1. In$_{x}$Ga$_{1-x}$As (x = 0.3125)/In$_{0.625}$Al$_{0.25}$Ga$_{0.125}$As$_{0.3125}$P$_{0.6875}$ interface on a (001) GaAs substrate: ML-HSE06 with spin–orbit coupling (remark: this method failed a lab check) electron barrier from the first layer into the second 0.4 eV
2. Si0.375Ge0.625/Si0.9375Ge0.0625 on Si0.3125Ge0.6875(001): ML-HSE06 with spin–orbit coupling (remark: this method failed a lab check) electron barrier from the first layer into the second -0.5 eV
3. Zn$_{x}$Mg$_{1-x}$Se (x = 0.375)/In$_{0.375}$Ga$_{0.625}$As$_{0.8125}$P$_{0.1875}$ interface on a (110) Ge substrate: ML-HSE06 with spin–orbit coupling (remark: this method failed a lab check) electron barrier from the first layer into the second -0.5 eV
4. In$_{x}$Ga$_{1-x}$As (x = 0.3125)/Al$_{0.6875}$Ga$_{0.3125}$As$_{0.6875}$Sb$_{0.3125}$ interface on a (001) GaAs substrate: ML-HSE06 with spin–orbit coupling (remark: this method failed a lab check) electron barrier from the first layer into the second 0.5 eV
5. Si$_{1-x}$Ge$_{x}$ (x = 0.78125)/AlAs interface on a (001) Si$_{0.75}$Ge$_{0.25}$ substrate: ML-HSE06 with spin–orbit coupling (remark: this method failed a lab check) electron barrier from the first layer into the second -0.2 eV
6. Ge$_{1-x}$Sn$_{x}$ (x = 0.125)/Si$_{0.875}$Ge$_{0.0625}$Sn$_{0.0625}$ interface on a (110) Si$_{0.625}$Ge$_{0.375}$ substrate: ML-HSE06 with spin–orbit coupling (remark: this method failed a lab check) electron barrier from the first layer into the second 0.0 eV
7. In$_{x}$Al$_{1-x}$As (x = 0.125)/Hg$_{0.1875}$Mg$_{0.8125}$S$_{0.6875}$Se$_{0.3125}$ interface on a (001) GaAs$_{0.375}$P$_{0.625}$ substrate: ML-HSE06 with spin–orbit coupling (remark: this method failed a lab check) electron barrier from the first layer into the second -0.2 eV
8. In$_{0.3125}$Al$_{0.3125}$Ga$_{0.375}$As$_{0.5}$Sb$_{0.5}$/In$_{x}$Al$_{1-x}$P (x = 0.6875) interface on a (001) Si$_{0.25}$Ge$_{0.75}$ substrate: ML-HSE06 with spin–orbit coupling (remark: this method failed a lab check) electron barrier from the first layer into the second 0.1 eV
9. In$_{x}$Ga$_{1-x}$As (x = 0.25)/AlAs$_{1-x}$P$_{x}$ (x = 0.3125) interface on a (001) In$_{0.125}$Ga$_{0.875}$P substrate: ML-HSE06 with spin–orbit coupling (remark: this method failed a lab check) electron barrier from the first layer into the second -0.1 eV
10. In$_{0.125}$Ga$_{0.875}$As$_{0.6875}$P$_{0.3125}$/GaAs interface on a (001) Si$_{0.75}$Ge$_{0.25}$ substrate: ML-HSE06 with spin–orbit coupling (remark: this method failed a lab check) electron barrier from the first layer into the second 0.0 eV
11. Al0.9375Ga0.0625N/In0.1875Ga0.8125N on In0.25Al0.125Ga0.625N(10−10): ML-HSE06 with spin–orbit coupling (remark: this method failed a lab check) electron barrier from the first layer into the second -1.3 eV
12. MgS0.75Te0.25/GaAs0.25Sb0.75 on InP(001): ML-HSE06 with spin–orbit coupling (remark: this method failed a lab check) electron barrier from the first layer into the second -0.5 eV
13. In0.1875Ga0.8125As/GaAs0.6875P0.3125 on GaAs(001): ML-HSE06 with spin–orbit coupling (remark: this method failed a lab check) electron barrier from the first layer into the second 0.4 eV
14. In0.1875Al0.125Ga0.6875As/Al0.9375Ga0.0625P on GaAs(001): ML-HSE06 with spin–orbit coupling (remark: this method failed a lab check) electron barrier from the first layer into the second -0.2 eV
15. Al0.375Ga0.625As0.8125Sb0.1875/Al0.8125Ga0.1875As0.4375Sb0.5625 on AlSb(001): ML-HSE06 with spin–orbit coupling (remark: this method failed a lab check) electron barrier from the first layer into the second 0.6 eV
16. Hg$_{0.6875}$Cd$_{0.0625}$Mg$_{0.25}$S$_{0.875}$Se$_{0.125}$/In$_{x}$Al$_{1-x}$P (x = 0.75) interface on a (001) InP substrate: ML-HSE06 with spin–orbit coupling (remark: this method failed a lab check) electron barrier from the first layer into the second 1.0 eV